ML estimates (not calculations):

With ML-r²SCAN+rVV10, we obtain for CuZnCoSnSe4 [I-4] a volume of 23 Å³/atom.
Calculations on AlSnO2 [P212121] with ML-r²SCAN+rVV10 yield a volume of 14 Å³/atom.
Calculations on Y2Ti4Ge4Ir6Au [Pm] with ML-DFT-r2SCAN yield a volume of 17 Å³/atom.
With ML-DFT-r2SCAN, we obtain for Sc16Ag7Bi [P3m1] a volume of 22 Å³/atom.